formula  symmetry  system  functional  remark  result
Ba₂ZnN  #63  neutral zinc-site vacancy (VZn), Zn-rich  ML-r2SCAN  -  E_f 0.47 eV
a-SiO₂/a-HfO₂ heterostructure with a ternary oxide interlayer of 75 cation% La and 25 cation% Tc  -  -  ML-r2SCAN  a learned potential made the glass; this method failed a lab check; the HfO2 is largely crystalline  threshold voltage shift -0.533 V